Estimated by a model fitted to DFT

compound; theory; remark; W_sep [J/m2]
Pm-3n Nb3Sn(110) on Fd-3m La2Hf2O7(110); ML-estimated r²SCAN+rVV10; this method failed a lab check: work of separation; 1.52
Fddd TiGe2(001) on Fm-3m PbS(100); ML-estimated r²SCAN+rVV10; this method failed a lab check: work of separation; 1.06
Sb (01-15) (R-3m) covered by La (0001) (P6_3/mmc); ML-estimated r²SCAN+rVV10; -; 2.08
OsSb2 (010) (Pnnm) covered by Ti8Se3 (20-1) (C2/m); ML-estimated r²SCAN+rVV10; this method failed a lab check: work of separation; 3.49
InS (100) (Pnnm) covered by CuAl2 (101) (I4/mcm); ML-estimated r²SCAN+rVV10; this method failed a lab check: work of separation; 0.98
HfN (001)–Nb (110) interface; ML-estimated r²SCAN+rVV10; this method has passed no lab check, and failed one on pairs that react; 3.34
Cu3Au (111) (Pm-3m) covered by Cr3Si (111) (Pm-3n); ML-estimated r²SCAN+rVV10; -; 3.45
Pd (100) (Fm-3m) covered by Ir (111) (Fm-3m); ML-estimated r²SCAN+rVV10; -; 4.27
TaN-ended Ta2N (10−11)–Ce (111) interface; ML-estimated r²SCAN+rVV10; this method has passed no lab check, and failed one on pairs that react; 3.08
ZnGeAs2 (100) (I-42d) covered by Cu (111) (Fm-3m); ML-estimated r²SCAN+rVV10; this method failed a lab check: work of separation; 1.75
MnPt (110) (P4/mmm) covered by Co2Si (101) (Pnma); ML-estimated r²SCAN+rVV10; -; 4.11
ScRh3 (111) (Pm-3m) covered by SrAg5 (11-21) (P6/mmm); ML-estimated r²SCAN+rVV10; -; 2.54
PtSi (011) (Pnma) covered by Au (100) (Fm-3m); ML-estimated r²SCAN+rVV10; -; 2.45
Mg2Si (110) (Fm-3m) covered by BaF2 (110) (Fm-3m); ML-estimated r²SCAN+rVV10; -; 1.03
TiAl (110) (P4/mmm) covered by V5Si3 (101) (I4/mcm); ML-estimated r²SCAN+rVV10; -; 3.58
Sr2Nb5O9 (001) (P4/mmm) covered by TiAl (110) (P4/mmm); ML-estimated r²SCAN+rVV10; -; 2.47
Ni3S2 (10-11) (R32) covered by BaPd (010) (Cmcm); ML-estimated r²SCAN+rVV10; -; 1.36
TaBO4 (100) (I4_1/amd) covered by TiSb2 (112) (I4/mcm); ML-estimated r²SCAN+rVV10; this method failed a lab check: work of separation; 1.51
ZnS (10-10) (P6_3mc) covered by Ge2Sb2Te5 (0001) (P-3m1); ML-estimated r²SCAN+rVV10; -; 0.26
MoTe2 (0001) (P6_3/mmc) covered by RbSmS2 (0001) (R-3m); ML-estimated r²SCAN+rVV10; -; 0.24
ScB12 (110) (Fm-3m) covered by LiPb (10-11) (R-3m); ML-estimated r²SCAN+rVV10; -; 2.34
BaNb7O9 (001) (P4/mmm) covered by Ni3Sn4 (001) (C2/m); ML-estimated r²SCAN+rVV10; -; 1.02
ZrGe (010) (Pnma) covered by NiB (010) (Cmcm); ML-estimated r²SCAN+rVV10; -; 2.77
TiSi2 (111) (Fddd) covered by TiW (100) (Fd-3m) [bcc (100)]; ML-estimated r²SCAN+rVV10; -; 4.01
CaAgAs (10-10) (P-62m) covered by ThSe (100) (Fm-3m); ML-estimated r²SCAN+rVV10; this method failed a lab check: work of separation; 1.36
Ag2BaGeS4 (001) (I-42m) covered by KBr (100) (Fm-3m); ML-estimated r²SCAN+rVV10; -; 0.32
P4/mbm V3B2(201) on P63/m Nb3S4(10-10); ML-estimated r²SCAN+rVV10; -; 2.41
P-4m2 Ga2AsP(001) [zincblende (100)] on P63mc PbI2(0001); ML-estimated r²SCAN+rVV10; -; 0.23
TaN-ended Ta2N (−12−11)–Pt (001) interface; ML-estimated r²SCAN+rVV10; this method has passed no lab check, and failed one on pairs that react; 5.37
Rh(001) on N-ended TaN(0001) (tungsten carbide structure); ML-estimated r²SCAN+rVV10; this method has passed no lab check, and failed one on pairs that react; 3.75
PbO (100) (Pbcm) covered by HoRh (111) (Pm-3m); ML-estimated r²SCAN+rVV10; this method failed a lab check: work of separation; 1.18
Fm-3m LaSe(100) on Pm-3m MgAu(100); ML-estimated r²SCAN+rVV10; -; 1.54